Estimated by a model fitted to DFT

When cubic ScPt3(111) deposited on cubic magnesium aluminate (111) is calculated with ML-estimated r2SCAN+rVV10 (remark: this method failed a lab check: work of separation), the work of separation per unit area is 2.85 J/m².

When Fm-3m Be2C(111) on Fd-3m C(111) is calculated with ML-estimated r2SCAN+rVV10, the work of separation per unit area is 3.28 J/m².